Surrogate-model predictions

* Pt(111) on Sr-terminated SrZrO₃(010): ML-predicted r2SCAN+rVV10 (remark: this method failed a lab check: a work of adhesion's change between two substrates) work of separation 1.22 J/m²
* Pm-3m BaSnO3(110) on Fm-3m Rb2Se(110): ML-predicted r2SCAN+rVV10 work of separation 0.88 J/m²
* orthorhombic Fe₃Al₂Si₄(010) covered by rhombohedral Ni₃S₂(10-11): ML-predicted r2SCAN+rVV10 work of separation 1.92 J/m²
* P63/mmc Zr(0001) on Pm-3m ScPt(111): ML-predicted r2SCAN+rVV10 work of separation 3.53 J/m²
* Zr(0001) on TaN-ended TaN(11−21) (ε-TaN structure): ML-predicted r2SCAN+rVV10 (remark: this method has passed no lab check, and failed one on pairs that react) work of separation 4.19 J/m²
* Be(0001) on C(0001) (graphite structure): ML-predicted r2SCAN+rVV10 (remark: this method failed its lab check) work of separation 0.34 J/m²
* hexagonal LaCu₂(10-11) covered by B2 TiTc(100): ML-predicted r2SCAN+rVV10 work of separation 3.14 J/m²
* L12 Ni₃Si(111) covered by cubic TmAu(100): ML-predicted r2SCAN+rVV10 work of separation 3.49 J/m²
* Cmm2 V2MoO8(010) on Pm-3m BaSnO3(100): ML-predicted r2SCAN+rVV10 work of separation 1.17 J/m²
* orthorhombic ScAlN₂(100) [wurtzite (11-20)] covered by hexagonal Ti(0001): ML-predicted r2SCAN+rVV10 (remark: this method failed a lab check: work of separation) work of separation 3.78 J/m²
* AlB2-type ThNi₂(0001) covered by cubic TiIr₃(111): ML-predicted r2SCAN+rVV10 work of separation 4.51 J/m²
* orthorhombic Ag₃Sn(001) covered by orthorhombic CaAg(010): ML-predicted r2SCAN+rVV10 work of separation 1.79 J/m²